# Predictions of a model fitted to DFT for real and hypothetical materials

We ran ML-DFT-r2SCAN on Ba5SrIn5PdPtF [Pmm2] and found that its cohesive energy with spin-orbit coupling is 3.41 eV/atom.
We ran ML-DFT-r2SCAN on tetragonal LiThSb2 [P4/nmm] and found that its cohesive energy with spin-orbit coupling is 3.92 eV/atom.
We ran ML-DFT-r2SCAN on monoclinic ZrTl4AgF11 [C2/c] and found that its cohesive energy with spin-orbit coupling is 3.90 eV/atom.
When rhombohedral Ir4PtSr3 [R3] is calculated with ML-DFT-r2SCAN, the cohesive energy with spin-orbit coupling is 4.98 eV/atom.
We ran ML-DFT-r2SCAN on monoclinic Pd8Sb2Te [C2/m] and found that its cohesive energy with spin-orbit coupling is 3.97 eV/atom.
We ran ML-DFT-r2SCAN on monoclinic Ba8Rh4Ti [Cm] and found that its cohesive energy with spin-orbit coupling is 3.43 eV/atom.
We ran ML-r2SCAN+rVV10 on monoclinic NaAgZrTe3 [P21/m] and found that its cohesive energy with spin-orbit coupling is 3.66 eV/atom.
We ran ML-r2SCAN+rVV10 on hexagonal LaPdGe [P63/mmc] and found that its cohesive energy with spin-orbit coupling is 5.17 eV/atom.
When Pt2AgPb2 [P4/mbm] is calculated with ML-DFT-r2SCAN, the cohesive energy with spin-orbit coupling is 3.45 eV/atom.
When tetragonal Al4W15Pt [P4/mmm] is calculated with ML-DFT-r2SCAN, the cohesive energy with spin-orbit coupling is 6.75 eV/atom.
When tetragonal Ta2Pd9Te [P4/mmm] is calculated with ML-DFT-r2SCAN, the cohesive energy with spin-orbit coupling is 4.91 eV/atom.
We ran ML-DFT-r2SCAN on orthorhombic CrPd4Cu3 [Cmmm] and found that its cohesive energy with spin-orbit coupling is 4.13 eV/atom.
We ran ML-r2SCAN+rVV10 on monoclinic MnInCl3 [P21] and found that its cohesive energy with spin-orbit coupling is 3.25 eV/atom.
We ran ML-r2SCAN+rVV10 on tetragonal La12Zr3Sn2Rh4Se11 [P4/mbm] and found that its cohesive energy with spin-orbit coupling is 5.62 eV/atom.
We ran ML-DFT-r2SCAN on monoclinic LiIO2F2 [P21/c] and found that its cohesive energy with spin-orbit coupling is 3.23 eV/atom.
When monoclinic Ag3LaBr2F6 [C2/m] is calculated with ML-DFT-r2SCAN, the cohesive energy with spin-orbit coupling is 3.73 eV/atom.
We ran ML-DFT-r2SCAN on orthorhombic Ca2PtAl3 [Fmmm] and found that its cohesive energy with spin-orbit coupling is 3.95 eV/atom.
We ran ML-r2SCAN+rVV10 on rhombohedral Sr8Ir3PdS4 [R-3m] and found that its cohesive energy with spin-orbit coupling is 4.53 eV/atom.
We ran ML-DFT-r2SCAN on monoclinic Li4PtMnO6 [C2] and found that its cohesive energy with spin-orbit coupling is 4.52 eV/atom.
We ran ML-r2SCAN+rVV10 on orthorhombic CsAgAu2Se2 [Amm2] and found that its cohesive energy with spin-orbit coupling is 3.30 eV/atom.
When monoclinic BiRh3Ti5 [P2/m] is calculated with ML-DFT-r2SCAN, the cohesive energy with spin-orbit coupling is 5.16 eV/atom.
When hexagonal Zr4SnC2Sb [P-6m2] is calculated with ML-DFT-r2SCAN, the cohesive energy with spin-orbit coupling is 6.27 eV/atom.
We ran ML-DFT-r2SCAN on Ca7NdMg14Cd4Pt7 [R-3m] and found that its cohesive energy with spin-orbit coupling is 3.05 eV/atom.
We ran ML-r2SCAN+rVV10 on orthorhombic Au4Br3F [Cmm2] and found that its cohesive energy with spin-orbit coupling is 2.79 eV/atom.